| Formula | Space group | Method | ħω_p [eV] |
|---|---|---|---|
| Ti6CoSb2 | P-62m | ML-r²SCAN | 2.5 |
| Ca8CrGa8P8Ru7 | P-4m2 | ML-r²SCAN | 2.8 |
| Rh<sub>13</sub>Ni<sub>2</sub>Cu<sub>2</sub>Al<sub>7</sub>Y<sub>3</sub> | R-3m | ML-r²SCAN | 2.9 |
| Au<sub>2</sub>PtBaCs | Cmcm | ML-r²SCAN | 2.9 |
| CuSbRuIr | I-4m2 | ML-r²SCAN | 5.5 |
| Al<sub>4</sub>Ni<sub>5</sub>CoFe<sub>2</sub> | P-3m1 | ML-r²SCAN | 4.7 |
| MoPtAl2 | P4/mmm | ML-r²SCAN | 4.7 |
| Co<sub>2</sub>MnSc<sub>3</sub> | P6/mmm | ML-r²SCAN | 2.9 |
| Pt<sub>6</sub>Ga<sub>2</sub>ZnPr<sub>2</sub> | P-6m2 | ML-r²SCAN | 4.0 |
| MgAgSe<sub>2</sub> | P4/mmm | ML-r²SCAN | 4.8 |
| GaInZnPd | I4mm | ML-r²SCAN | 6.9 |
| Ga<sub>3</sub>Ni<sub>4</sub>Hf<sub>2</sub> | C2/m | ML-r²SCAN | 3.4 |
| InCuHf | P6<sub>3</sub>mc | ML-r²SCAN | 2.4 |
| Ba<sub>7</sub>SbSe<sub>5</sub> | Cmcm | ML-r²SCAN+rVV10 | 0.8 |
| InAgRhPt<sub>2</sub> | Pbcn | ML-r²SCAN | 4.1 |
| Os<sub>2</sub>Co<sub>2</sub>KN<sub>3</sub> | I4/mcm | ML-r²SCAN | 2.5 |
| Mg3Ni2Cu | Cmmm | ML-r²SCAN | 6.2 |
| FeSb4 | P4/nbm | ML-r²SCAN+rVV10 | 2.7 |
| BaSr4Ca4Mg4 | Cmmm | ML-r²SCAN | 2.9 |
| Sr3RhGa3 | C2/m | ML-r²SCAN | 2.7 |
| In<sub>5</sub>RhSn<sub>3</sub> | P-62m | ML-r²SCAN | 5.3 |
| Ca2Mg2Sn | Cmmm | ML-r²SCAN | 4.5 |
| LaAu4Ge2 | Pmmm | ML-r²SCAN | 4.5 |
| Al<sub>2</sub>Ca | P6/mmm | ML-r²SCAN | 5.4 |